Machine-learning estimates, not calculations

{"compound": "LuS(100) [Fm-3m]/Sb2Se3(100) [Pnma] junction", "method": "estimated r2SCAN+rVV10", "remark": "this method failed a lab check: work of separation", "work of separation [J/m²]": 0.93}
{"compound": "Sc5Si3(0001) [P6_3/mcm]/Pd(111) [Fm-3m] junction", "method": "estimated r2SCAN+rVV10", "work of separation [J/m²]": 4.24}
{"compound": "Ni3Ge(110) [Pm-3m]/BaZnF4(010) [Cmc2_1] junction", "method": "estimated r2SCAN+rVV10", "remark": "this method failed a lab check: work of separation", "work of separation [J/m²]": 0.71}
{"compound": "Au(111) [Fm-3m]/TiRu(110) [Pm-3m] junction", "method": "estimated r2SCAN+rVV10", "work of separation [J/m²]": 3.71}
{"compound": "Nb2GaC(10-10) [P6_3/mmc]/LuVO4(100) [I4_1/amd] junction", "method": "estimated r2SCAN+rVV10", "remark": "this method failed a lab check: work of separation", "work of separation [J/m²]": 0.85}
{"compound": "ScPtSb(110) [F-43m]/ZnSe2(110) [Pa-3] junction", "method": "estimated r2SCAN+rVV10", "work of separation [J/m²]": 1.59}
{"compound": "Co2Si(001) [Pnma]/LuS(100) [Fm-3m] junction", "method": "estimated r2SCAN+rVV10", "work of separation [J/m²]": 2.86}
{"compound": "P63/mmc Mg(0001) on Fm-3m LaBi(100)", "method": "estimated r2SCAN+rVV10", "work of separation [J/m²]": 0.93}
{"compound": "P63/mmc V2AlC(10-10) on Im-3m Na(110)", "method": "estimated r2SCAN+rVV10", "work of separation [J/m²]": 0.91}
{"compound": "MgAu(100) [Pm-3m]/TaRu(110) [P4/mmm] junction", "method": "estimated r2SCAN+rVV10", "work of separation [J/m²]": 3.19}
{"compound": "Cu(111) [Fm-3m]/MnIr(101) [P4/mmm] junction", "method": "estimated r2SCAN+rVV10", "work of separation [J/m²]": 3.5}
{"compound": "Pnnm Pd2B(010) on I4/mcm Ni2B(101)", "method": "estimated r2SCAN+rVV10", "work of separation [J/m²]": 3.75}